| crystal | space group | case | functional | remark | result |
|---|---|---|---|---|---|
| HfZrAlSiOxNy glass (Hf:Zr:Al:Si = 55:34:6:5, O:N = 63:37) | - | - | ML-r2SCAN with HSE06's shift | a learned potential made the glass; this method failed a lab check | estimated Tauc gap 3.44 eV |
| CdNi3Sn3Te3O19 | P-1 | - | ML-HSE | - | estimated band gap 2.59 eV |
| Gd3Si5 on 3C-SiC(001) | - | - | ML-r2SCAN with HSE06 band edges | this method failed a lab check; 4f levels left out | electron barrier 0.28 eV |
| V3Rh in contact with AlGaSb2(001) | - | - | ML-r2SCAN with HSE06 band edges | this method failed a lab check | electron barrier 0.60 eV |
| monoclinic CsMnClF2 | P21/m | - | ML-HSE | - | estimated band gap 5.40 eV |
| Hf0.78Ta0.12Si0.07Al0.03O2.045 glass | - | - | ML-r2SCAN+rVV10 | a learned potential made the glass | density 8.67 g/cm³ |
| CdxMg1−xTe (x = 0.3125)/HgxCd1−xTe (x = 0.5625) heterojunction, (110) orientation, at the in-plane lattice constant of CdSe0.6875Te0.3125 | - | - | ML-HSE06 + spin-orbit coupling | this method failed a lab check | hole barrier from the first layer into the second -0.82 eV |
| orthorhombic LaZn2In | Cmcm | - | ML-r²SCAN | - | plasma frequency 3.17 eV |
| NiAl(110)/shcherbinaite-type V2O5(001) interface | - | - | ML-r2SCAN+rVV10 | this method failed a lab check | work of separation 1.41 J/m² |
| orthorhombic Ca27Po2S25 | Immm | - | ML-r²SCAN | - | bulk modulus 58 GPa |
| FeAl in contact with GaP(001) | - | - | ML-r²SCAN | - | interface energy 0.85 J/m² |
| Be(0001)/TaN(001) (rock salt type) interface | - | - | ML-r2SCAN+rVV10 | this method failed a lab check | work of separation 2.63 J/m² |
| Si0.58Hf0.42O2 glass | - | - | ML-r2SCAN with HSE06's shift | a learned potential made the glass; this method failed a lab check | estimated Tauc gap 6.10 eV |
| Cr3Si in contact with InGaAs2(110) | - | - | ML-r²SCAN | - | interface energy 2.06 J/m² |
| amorphous Te54Ta46 oxide | - | - | ML-r2SCAN with HSE06's shift | a learned potential made the glass; this method failed a lab check | estimated Tauc gap 3.88 eV |
| cubic Gd4MgRh | F-43m | (100) surface | an ML model of the study of adsorption in HSE06 (starting from r2SCAN's structures) | - | adsorption energy of H by HSE06 -0.98 eV |
| Cu11V6O26 | P-1 | - | an ML model of an optimally tuned hybrid with spin-orbit coupling | - | estimated band gap 3.10 eV |
| orthorhombic ZrIrSe3S | Pmn21 | - | ML-HSE | - | estimated band gap 0.00 eV |
| LiAlSi(110) (F-43m) with a Hf5Ge3(10-10) (P63/mcm) overlayer | - | - | ML-r2SCAN+rVV10 | this method failed a lab check | work of separation 2.69 J/m² |
| tetragonal Rb8Nb6O19 | I4/m | (101) surface | ML-r²SCAN | - | ionization energy 5.20 eV |
| 1L WSSe (S side down)/Sn(101) interface | - | - | ML-r2SCAN+rVV10 | - | unrelaxed work of separation 0.36 J/m² |
| trigonal Ni4B2S6O25 | P-3 | - | ML-r2SCAN+U and HSE06 | - | electronic permittivity 2.74 |
| cubic K3OCl | Pm-3m | Cl antisite on the O site (Cl_O) | ML-r2SCAN+rVV10 with HSE06 band edges | further charges may be stable | transition level above valence band (+1/0) 2.39 eV |
| tetragonal Sr4Si3O10 | I4/mmm | Cl substitutional on O (Cl_O), in the growth limit that most favours this defect | ML-r2SCAN with HSE06 band edges | further charges may be stable | formation energy with Fermi level in mid gap 2.54 eV |
| orthorhombic NiSe | Cmcm | - | ML-r2SCAN+rVV10 | - | energy of formation -0.25 eV/atom |
| rhombohedral NaLaPb2O6 | R-3 | - | ML-PBE0 | without LO-TO splitting | top optical phonon 572 cm-1 |
| bilayer YTe2S | - | - | ML-r2SCAN+rVV10 | this method failed a lab check | work of separation 0.390 J/m² |
| Sc2C(10-10) (P-3m1) on GaN(110) (F-43m) | - | - | ML-r2SCAN+rVV10 with HSE06 band edges | this method failed a lab check | electron barrier 0.71 eV |
| 1L WS2/amorphous In0.8Y0.2O1.5 interface | - | - | ML-r2SCAN with hybrid band edges | a learned potential made the glass; this method failed a lab check | electron barrier -0.56 eV |
| La0.77Ge0.1Si0.13 glass | - | - | ML-r2SCAN with HSE06's shift | a learned potential made the glass; this method failed a lab check | estimated Tauc gap 2.15 eV |
| Al2TeS2 | I41md | Be on Al's site, in the growth that favours it most | ML-r2SCAN+rVV10 with HSE06 band edges | further charges may be stable | formation energy with Fermi level in mid gap 0.40 eV |
| In0.48Al0.27Ga0.25O1.5 glass | - | - | ML-r2SCAN+rVV10 | a learned potential made the glass | Young's modulus 116 GPa |